Estimates for ideal, clean interfaces

| compound | method | remark | interfacial work of separation [J/m2] |
|---|---|---|---|
| R-3m Sr<sub>3</sub>P<sub>2</sub>O<sub>8</sub>(01-15) with a Fd-3m LuRh<sub>2</sub>(100) overlayer | surrogate r²SCAN+rVV10 | this method failed a lab check: work of separation | 1.44 |
| Pcca BiGaO3(001) on P63/mmc K3P(10-10) | surrogate r²SCAN+rVV10 | - | 0.68 |
| C2/m Pt<sub>3</sub>Si(10-1) with a P-6m2 MoP(0001) overlayer | surrogate r²SCAN+rVV10 | - | 4.26 |
| R-3c Cr<sub>2</sub>O<sub>3</sub>(01-12) with a Fm-3m Al(111) overlayer | surrogate r²SCAN+rVV10 | this method failed a lab check: work of separation | 1.97 |
| Fm-3m NaI(100) with a C2/m NbAs<sub>2</sub>(10-1) overlayer | surrogate r²SCAN+rVV10 | this method failed a lab check: work of separation | 0.29 |
| Ir(001) on SiO2(110) (rutile structure) | surrogate r²SCAN+rVV10 | this method failed a lab check: a work of adhesion's change between two substrates | 0.92 |
| P4/mmm NbRu(111) with a Pm-3m TbZn(110) overlayer | surrogate r²SCAN+rVV10 | - | 3.73 |
| Pm-3m Ti3AlC(110) on Fd-3m ZnGa2O4(110) | surrogate r²SCAN+rVV10 | this method failed a lab check: work of separation | 3.52 |
| P6<sub>3</sub>/mmc Zr(0001) with a Pnma PdGe(101) overlayer | surrogate r²SCAN+rVV10 | - | 3.65 |
| Fm-3m LiI(100) with a P6<sub>3</sub>/mmc C(0001) overlayer | surrogate r²SCAN+rVV10 | this method failed a lab check: work of separation | 0.22 |
| Fm-3m Yb(111) with a P6/mmm TaB<sub>2</sub>(10-12) overlayer | surrogate r²SCAN+rVV10 | - | 3.01 |
| Fm-3m ZrO2(110) on C2/c BiO2(100) | surrogate r²SCAN+rVV10 | - | 1.29 |
| Si<sub>3</sub>N<sub>4</sub>(0001) (α-silicon nitride type)–Ce(001) interface | surrogate r²SCAN+rVV10 | this method failed its lab check | 2.99 |
| Im-3m V(110) with a P6<sub>3</sub>/mmc Sr(10-11) overlayer | surrogate r²SCAN+rVV10 | - | 1.84 |
| In<sub>2</sub>O<sub>3</sub>(01−12) (corundum type)–Na(110) interface | surrogate r²SCAN+rVV10 | this method failed a lab check: a work of adhesion's change between two substrates | 1.32 |
| rock salt-structured MgO(001)–Pd(001) interface | surrogate r²SCAN+rVV10 | this method failed a lab check: a work of adhesion's change between two substrates | 1.04 |